ZnN$_{2}$O$_{2}$F$_{4}$ (Pmmn, no. 59) was studied in ML-r2SCAN+rVV10, where its volume per atom equals 12 Å^3/atom.